# A fitted model's guesses for materials that may not exist

yttrium tetraboride (space group P4/mbm) by ML-r2SCAN -> magnetic moment 0.000 μB per atom
Ca2SrPN (space group P4/mmm) by ML-r2SCAN -> cohesion energy 3.98 eV/atom